1. amorphous Sb<sub>28</sub>Ge<sub>17</sub>Si<sub>13</sub>Se<sub>38</sub>Te<sub>4</sub>: ML-r2SCAN+D3 (remark: a learned potential made the glass) per-atom formation energy -0.11 eV atom⁻¹